Crystal, Method, Remark, Work of separation [J/m²]
ScSe (100) [Fm-3m] on Na3AgO2 (001) [Ibam], ML-r²SCAN+rVV10, this method failed a lab check, 1.10
TmAu (110) [Pm-3m] on Co2Si (100) [Pnma], ML-r²SCAN+rVV10, this method failed a lab check, 3.74
Pm-3n V3Sb(100) on Pmc21 ScAlN2(100) [wurtzite (11-20)], ML-r²SCAN+rVV10, this method failed a lab check, 2.79
"Cd2GeAs4 (001) [Pnma] on Sn (100) [I41/amd], lattice match 3", ML-r²SCAN+rVV10, this method failed a lab check, 0.70
PdSe (001) [P42/mbc] on Bi4Te3 (10-11) [R-3m], ML-r²SCAN+rVV10, this method failed a lab check, 0.95
ScPt (110) [Pm-3m] on AgInO2 (01-12) [R-3m], ML-r²SCAN+rVV10, this method failed a lab check, 2.54
ZrSi2 (010) [Cmcm] on LiC (112) [Immm], ML-r²SCAN+rVV10, this method failed a lab check, 1.59
ZrN (100) [Fm-3m] on ZrGeO4 (001) [I41/a], ML-r²SCAN+rVV10, this method failed a lab check, 1.81
BaSrTi2O6 (110) [I4mm] [perovskite (100)] on CdCl2 (0001) [R-3m], ML-r²SCAN+rVV10, this method failed a lab check, 0.33
SrS2 (112) [I4/mcm] on Ta2GaC (0001) [P63/mmc], ML-r²SCAN+rVV10, this method failed a lab check, 2.98
P-4m2 AlGaAs2(112) [zincblende (110)] on Cmcm InI(010), ML-r²SCAN+rVV10, this method failed a lab check, 0.41
YSi2 (001) [I41/amd] on Sr4As2O (110) [I4/mmm], ML-r²SCAN+rVV10, this method failed a lab check, 0.84
Pm-3m HoMg(100) on Pn-3m Ag2O(100), ML-r²SCAN+rVV10, this method failed a lab check, 5.93
Pd2Si (10-10) [P-62m] on Cu3VSe4 (110) [P-43m], ML-r²SCAN+rVV10, this method failed a lab check, 1.28
Pd20Te7 (01-12) [R-3] on AlGaAs2 (100) [P-4m2] [zincblende (110)], ML-r²SCAN+rVV10, this method failed a lab check, 1.56
Fe (100) [Im-3m] on Ag2BaGeS4 (100) [I-42m], ML-r²SCAN+rVV10, this method failed a lab check, 1.72